Rough figures, taken from calculations and perturbed at random

We ran approximate DFT-HSE06 on an interstitial oxygen atom (O_{i}) in beta-Si3N4 (P6_3/m) (remark: the host may rearrange around O_i(-2)) and found that its (0/2-) level relative to the valence band maximum is 2.76 eV. When the hydrogen–vacancy complex (H_{i}–v_{Hf}) in monoclinic HfO2 (P2_1/c) is calculated with approximate DFT-HSE06 (remark: the host may rearrange around v_Hf–H_i(-5); v_Hf–H_i(-5) may not be converged), the (3-/5-) level relative to the valence band maximum is 6.06 eV. We ran approximate DFT-HSE06 on the vacancy–sulfur complex (v_{Ga}–S_{O}) in β-Ga2O3 (C2/m) (remark: S_O–v_Ga can rearrange into a lower defect; v_Ga can rearrange into a lower defect) and found that its pair binding energy for S_{O}⁰ + v_{Ga}⁻ → (S_{O}–v_{Ga})⁻ (positive = bound) is 2.76 eV. We ran approximate DFT-HSE06 on a defect pair of substitutional vanadium on the silicon site and substitutional sulfur on the carbon site in 4H-SiC (P6_3mc) and found that its (2+/+) level relative to the valence band maximum is 0.11 eV. We ran approximate DFT-HSE06 on the strontium–scandium complex (Sr_{Hf}–Sc_{Hf}) in ordered Hf0.5Zr0.5O2 (Pc) (alloy with ordered site occupancy) and found that its pair binding energy for neutral defects (positive = bound) is 0.35 eV. When the sodium–zinc complex (Na_{i}–Zn_{Si}) in Si-I is calculated with approximate DFT-HSE06, the pair binding energy for p-type limit, E_F = E_v (positive = bound) is 0.28 eV. When Pd_{i} diffusion in Al2O3 (R-3c) (corundum, neutral charge state) is calculated with approximate DFT-HSE06, the ΔE_m for migration in the (0 0 1) plane is 1.71 eV. We ran approximate DFT-HSE06 on the hydrogen–vacancy complex (H_{i}–v_{Mo}) in 2H-MoS2 (remark: v_Mo–H_i(-3) may not be converged) and found that its (2-/3-) level relative to the valence band maximum is 1.6 eV. When the fluorine–zinc complex (F_{i}–Zn_{In}) in bixbyite In2O3 (Ia-3) is calculated with approximate DFT-HSE06 (remark: Zn_In–F_i(+1) can rearrange into a lower defect; Zn_In–F_i can rearrange into a lower defect; the host may rearrange around Zn_In(+1); F_i can rearrange into a lower defect), the pair binding energy for Zn_{In}⁺ + F_{i}⁰ → (Zn_{In}–F_{i})⁺ (positive = bound) is 0.4 eV. When the sulfur–copper complex (S_{As}–Cu_{Ga}) in ZB GaAs is calculated with approximate DFT-HSE06, the pair binding energy for neutral defects (positive = bound) is 1.78 eV. We ran approximate DFT-HSE06 on N on O's site next to a vacancy of O in α-quartz GeO2 (P3121) (remark: N_O–v_O(+2) has rearranged away from the named sites; a lower state of N_O–v_O(+2) may be missing) and found that its pair binding energy for N_{O}⁰ + v_{O}²⁺ → (N_{O}–v_{O})²⁺ (positive = bound) is -0.03 eV. We ran approximate DFT-HSE06 on the niobium–germanium complex (Nb_{Zr}–Ge_{Zr}) in monoclinic ZrO2 and found that its pair binding energy for n-type limit, E_F = E_c (positive = bound) is -0.08 eV. When C_{i} diffusion in ZrSiO4 (I4_1/amd) (zircon-type, 2- charge state) is calculated with approximate DFT-r2SCAN, the E_mig along [1 0 0] is 1.9 eV. When the vacancy–carbon complex (v_{N}–C_{B}) in h-BN is calculated with approximate DFT-HSE06 (remark: C_B–v_N can rearrange into a lower defect), the (0/2-) level relative to the valence band maximum is 4.02 eV. We ran approximate DFT-HSE06 on a vacancy of O next to a vacancy of O in wurtzite BeO (P63mc) and found that its (-/2-) level relative to the valence band maximum is 7.35 eV. When the titanium–sodium complex (Ti_{Mg}–Na_{Mg}) in MgO (Fm-3m) is calculated with approximate DFT-HSE06, the pair binding energy for neutral defects (positive = bound) is 5.21 eV. When the fluorine–yttrium complex (F_{i}–Y_{Ca}) in fluorite CaF2 is calculated with approximate DFT-HSE06, the (+/0) level relative to the valence band maximum is 1.38 eV. We ran approximate DFT-r2SCAN on Pt_{i} diffusion in GaP (F-43m) (zinc-blende, neutral charge state) and found that its migration energy (E_m) for three-dimensional transport is 0.76 eV. When Sn_{i} diffusion in ZnSe (F-43m) (zinc-blende, neutral charge state) is calculated with approximate DFT-HSE06, the migration energy (E_m) for three-dimensional transport is 0.36 eV. We ran approximate DFT-r2SCAN on N_{i} diffusion in Rh (Fm-3m) (fcc) and found that its migration energy (E_m) for three-dimensional transport is 1.49 eV. We ran approximate DFT-HSE06 on the hydrogen–nitrogen complex (H_{i}–N_{O}) in tetragonal rutile SnO2 and found that its (2+/+) level relative to the valence band maximum is 0.4 eV. We ran approximate DFT-HSE06 on Mn on Ga's site next to O on N's site in wurtzite GaN (P63mc) and found that its (2+/+) level relative to the valence band maximum is 0.18 eV. We ran approximate DFT-HSE06 on the vacancy–yttrium complex (v_{O}–Y_{Sn}) in romarchite (SnO) (remark: Y_Sn–v_O(+1) has rearranged away from the named sites) and found that its pair binding energy for neutral defects (positive = bound) is -0.06 eV. When Fe_{i} diffusion in Si2N2O (Cmc2_1) (orthorhombic, neutral charge state, unpaired electrons: 2) is calculated with approximate DFT-r2SCAN, the E_mig along [0 0 1] is 0.68 eV. We ran approximate DFT-HSE06 on the hydrogen–arsenic complex (H_{i}–As_{Si}) in low quartz (SiO2) (remark: As_Si–H_i(+2) is lower with its parts further apart) and found that its (2+/0) level relative to the valence band maximum is 2.33 eV. We ran approximate DFT-HSE06 on the hydrogen–yttrium complex (H_{i}–Y_{Ti}) in anatase TiO2 and found that its pair binding energy for neutral defects (positive = bound) is 3.96 eV. When B on C's site next to Si on C's site in C (Fd-3m) is calculated with approximate DFT-HSE06, the (+/0) level's depth below the conduction band minimum is 4.9 eV. We ran approximate DFT-HSE06 on the vacancy–rhenium complex (v_{Se}–Re_{W}) in 2H-WSe2 (remark: the donor level of Re_W is probably too deep) and found that its pair binding energy for Re_{W}⁰ + v_{Se}⁻ → (Re_{W}–v_{Se})⁻ (positive = bound) is 1 eV. We ran approximate DFT-HSE06 on Ti_{i} diffusion in YF3 (Pnma) (orthorhombic, 2+ charge state, unpaired electrons: 2) and found that its E_mig along [0 1 0] is 1.63 eV. We ran approximate DFT-HSE06 on the vacancy–germanium complex (v_{N}–Ge_{Al}) in wurtzite AlN (P6_3mc) (remark: a lower state of Ge_Al–v_N(-3) may be missing) and found that its (2-/3-) level relative to the valence band maximum is 4.9 eV. When the lithium–indium complex (Li_{Zn}–In_{Zn}) in zincite (ZnO) is calculated with approximate DFT-HSE06 (remark: Li_Zn probably holds its hole too weakly here), the pair binding energy for In_{Zn}⁺ + Li_{Zn}⁻ → (In_{Zn}–Li_{Zn})⁰ (positive = bound) is 0.55 eV. When the oxygen–magnesium complex (O_{i}–Mg_{Zn}) in InGaZnO4 (P2/m) (alloy with ordered site occupancy) is calculated with approximate DFT-HSE06, the pair binding energy for Mg_{Zn}⁰ + O_{i}⁰ → (Mg_{Zn}–O_{i})⁰ (positive = bound) is -0.11 eV.